Estimated by a model fitted to DFT

[surrogate HSE06] 4H-SiC (P63mc), As on C's site next to interstitial Cl: Eb (As(C)⁺ + Clᵢ⁻ → (As(C)–Clᵢ)⁰, positive = bound) = 0.55 eV
[estimated HSE06] HfO2 (Pca21), Re on Hf's site next to Sc on Hf's site: Eb (Re(Hf)⁻ + Sc(Hf)⁻ → (Re(Hf)–Sc(Hf))²⁻, positive = bound) = -0.08 eV
[ML-predicted HSE06] diamond cubic elemental silicon, substitutional zinc neighboring substitutional antimony: Eb (Sb(Si)⁺ + Zn(Si)²⁻ → (Sb(Si)–Zn(Si))⁻, positive = bound) = 1.2 eV